Predictions of a model fitted to DFT for possibly hypothetical materials

ML-HSE06 gives SiO2-Y2O3-La2O3-TiO2 glass (molar ratio 58.7:22:11.3:8) (remark: a learned potential made the glass) an estimated gap with tail states of 5.0 eV.